Approximate values from a learned model for materials that may not exist:

Compound  Symmetry  Method  Result
triclinic C$_{12}$H$_{18}$Fe$_{3}$N$_{4}$O$_{18}$  P$\bar{1}$  ML-r2SCAN+U and HSE06  clamped-ion dielectric permittivity ε(∞) 2.89
MoRh3 on InAlAs2(110)  -  ML-r2SCAN  interfacial energy γ 0.61 J/m²